Surrogate-model predictions

Formula  Symmetry  Case  Functional  Result
cubic Sc2O3  Ia-3  Be on Sc's site next to interstitial H  ML-HSE06  E_B (neutral) 5.45 eV
monoclinic HfO2  P21/c  nearest-neighbour pair of substitutional Te on the O site and an interstitial O atom  estimated HSE06  binding energy of the 0 complex 2.15 eV
α-Al2O3  -  As_Al-Ti_Al complex  ML-predicted HSE06  binding energy of the complex formed via As_Al(0) + Ti_Al(0) → As_Al–Ti_Al(0) 0.3 eV
germanium  -  nearest-neighbor pair of a H interstitial and Li at a Ge site  surrogate HSE06  fixed-charge binding energy (q = 0) 1.34 eV
4H-SiC  -  F_i defect paired with Bi substituting for C at nearest-neighbour distance  ML-HSE06  complex binding energy, Bi_C(+2) + F_i(-1) → Bi_C–F_i(+1) 1.71 eV
InGaZnO4  P2/m  substitutional I on the O site next to the Sn_In substitutional defect, an ordered alloy  ML-predicted HSE06  binding energy for I_O(+1) + Sn_In(+1) → I_O–Sn_In(+2) -0.58 eV
α-GaN  -  Na-on-Ga substitution as a nearest neighbour of S substituting for N  ML-HSE06  binding energy for Na_Ga(-1) + S_N(+1) → Na_Ga–S_N(0) 0.95 eV
zinc-blende SiGe  -  Se on Ge's site next to Y on Si's site, an ordered alloy  ML-HSE06  charge-conserving binding energy for Se_Ge(+1) + Y_Si(-1) → Se_Ge–Y_Si(0) 1.29 eV
fluorite CaF2  -  vacancy of F next to interstitial K  ML-HSE06  association energy for v_F(0) + K_i(+1) → v_F–K_i(+1) 0.59 eV
anatase TiO2  I41/amd  K atom at an interstitial site beside Li substituting for Ti  surrogate HSE06  neutral binding energy 3.02 eV
CuAu-I ordered InGaAs2  P-4m2  Al_Ga-Mn_Ga complex, an ordered alloy  ML-estimated HSE06  binding energy (positive if they attract) (Fermi level at the conduction band's bottom) 0.02 eV
zinc-blende ZnSe  -  complex of Ni at an interstitial site and a single Zr atom replacing Zn at nearest-neighbour separation  ML-estimated HSE06  binding energy for E_F pinned at mid-gap 0.17 eV
HfZrO4  Pc  La_Hf-W_Zr complex, an ordered alloy  ML-estimated HSE06  defect-pair binding energy for La_Hf(-1) + W_Zr(-1) → La_Hf–W_Zr(-2) 0.07 eV
wurtzite AlN  P63mc  nearest-neighbor pair of Mn substituting for Al and Ca replacing an Al atom  surrogate HSE06  binding energy for Ca_Al(0) + Mn_Al(+2) → Ca_Al–Mn_Al(+2) 0.37 eV
hafnon, HfSiO4  -  complex of In on the Si site and Ta replacing a Hf atom  ML-predicted HSE06  binding energy (attraction positive) for In_Si(-1) + Ta_Hf(-3) → In_Si–Ta_Hf(-4) -0.54 eV
alpha-quartz GeO2  -  1NN complex of a single N atom replacing O with substitutional Cl on the O site  estimated HSE06  pair binding energy (Cl_O(+1) + N_O(0) → Cl_O–N_O(+1)) 0.27 eV
zinc-blende GaAs  -  Nb substituting for Ga with Cu substituting for Ga as its nearest neighbour  surrogate HSE06  pair binding energy at total charge -1 0.67 eV
Si2N2O  Cmc21  complex of substitutional Ca on the Si site and the Si monovacancy at nearest-neighbour separation  ML-predicted HSE06  binding energy for Ca_Si(-2) + v_Si(0) → Ca_Si–v_Si(-2) 1.93 eV
m-ZrO$_{2}$  -  K dopant on a Zr site complexed with vanadium at an interstitial site  surrogate HSE  binding energy (positive if they attract) (Fermi level at the conduction band's bottom) 0.05 eV
MgO  Fm-3m  B_Mg-F_i pair  ML-HSE06  binding energy (positive if they attract) (B_Mg(+1) + F_i(-1) → B_Mg–F_i(0)) 1.69 eV
alpha-quartz SiO2  P3221  one C atom in place of a host Si atom as a nearest neighbour of the C interstitial  ML-estimated HSE06  binding energy (positive if they attract) (C_Si(0) + C_i(0) → C_Si–C_i(0)) 2.35 eV
hexagonal La2O3  -  Be on La's site next to Fe on La's site  ML-HSE06  binding energy, neutral complex from neutral partners 0.51 eV
rutile SnO2  -  Te_O-Cr_i pair  surrogate HSE06  binding energy (attraction positive) for Te_O(0) + Cr_i(+3) → Te_O–Cr_i(+3) 0.38 eV
α-BeO  -  single F atom replacing O with substitutional C on the O site as its nearest neighbour  ML-estimated HSE06  pair binding energy (C_O(0) + F_O(+1) → C_O–F_O(+1)) 0.33 eV
bulk 2H-MoS2  -  complex of Zn replacing a Mo atom and a H atom at an interstitial site  ML-predicted HSE06  charge-neutral pair binding energy 1.74 eV
β-Si3N4  P63/m  complex of Re on the Si site and a Be interstitial  ML-HSE06  binding energy when E_F lies at the valence band's top -2.03 eV
tetragonal SnO  -  La_Sn substitution next to Y replacing a Sn atom  ML-predicted HSE06  pair binding energy at total charge 0 0.3 eV
zinc-blende GaP  -  nearest-neighbor pair of interstitial H and I on the P site  surrogate HSE06  binding energy (positive if they attract) (I_P(+2) + H_i(-1) → I_P–H_i(+1)) 1.34 eV
rhombohedral LaAlO3  -  complex of a single Mo atom replacing La and the Hf_Al substitutional defect at nearest-neighbour separation  ML-HSE06  binding energy at E_F = the valence band's top -0.13 eV
diamond cubic Si  No. 227  defect pair of a vanadium interstitial and a lithium interstitial  ML-predicted hybrid DFT (HSE06)  Eb (energy released on pairing) for Fermi energy at mid-gap -0.01 eV
bulk hexagonal BN  -  Mg on B's site next to a vacancy of B  ML-HSE06  neutral binding energy 3.91 eV
diamond  -  extra N atom between lattice sites with substitutional Be on the C site as its nearest neighbour  surrogate HSE06  defect-pair binding energy for Be_C(0) + N_i(+1) → Be_C–N_i(+1) 4.96 eV